Estimated by a model fitted to DFT

According to estimated r2SCAN+rVV10, Fm-3m ThGe(100) on top of P4/mmm PdHg(101) has a work per unit area to separate the interface into two free surfaces of 2.02 J m-2.